Throughout this document, values are a machine-learned model's estimates of what the named functional would produce, not calculations or measurements. Some random noise has been added.

Within the ML-estimated HSE06 approximation, the association energy for neutral pair from neutral constituents (positive = bound) for Ga on Ge's site next to Mn on Ge's site in diamond-cubic Ge (Fd-3m) takes the value 0.31 eV.
Turning to the dopant-decorated vacancy CP2V in diamond-cubic Ge (Fd$\bar{3}$m), the ML-estimated HSE06 cluster binding energy (isolated neutral vacancy and dopants minus the neutral cluster) amounts to 3.1 eV.
As for Ba on Ge's site next to interstitial Al in zinc-blende SiGe (F-43m, an ordered alloy), the binding energy (positive if they attract) (between neutral defects) with ML-estimated HSE06 comes out at 3.2 eV.
For the E_bind (positive means attraction) for neutral defects of Br on Ge's site next to interstitial Pt in zinc-blende SiGe (F-43m, an ordered alloy), ML-estimated HSE06 yields about 2.5 eV.
The binding energy of the added interstitial that ML-estimated HSE06 assigns to the complex formed when chromium at an interstitial site joins a vacant site bordered by four Mg in substitutional positions in diamond-cubic Ge (Fd-3m) (remark: all defects neutral) is 2.7 eV.
